A fitted model's guesses for real and hypothetical materials.

ML-HSE06 run on Ba₄CaN₆Si₂ in No. 9 finished: electronic part of the relative permittivity (εel) = 5.17
ML-r²SCAN run on ordered Zn₀.₅Cd₀.₅H₆O₄ in No. 2 finished: electronic part of the relative permittivity (εel) = 2.48